Estimates, from a fitted model

Columns: ML-estimated polycrystalline bulk modulus [GPa]; ML-estimated atomic volume [Å³]; ML-estimated temperature of fusion [K]; ML-estimated formation energy [eV/at.]
CeP2Pt2: 130 17.3 1700 -1.11
ZrTa: 130 20 2200 -0.04
Ti0.2Sn0.8O2: 200 11.5 1900 -2.20
AlFO: 160 9.6 1800 -3.73
CoBP2HCaO9: 90 10.4 1200 -2.47
K3ReO5: 34 17.2 1000 -1.97
K2BaSe2: 23 36 1400 -1.74
K2Ba(GeO3)2: 51 17.0 1300 -2.31
Cu2SnO3: 100 12.9 1300 -1.14
Eu3AlS3ClO13: 70 13.7 1200 -2.57
Ni0.6Rh0.4: 210 12.2 1700 0.00
Zn7Ni3Ag3: 120 13.9 1100 -0.16
LaSr0.3Ga0.7O3: 150 13.1 1900 -3.21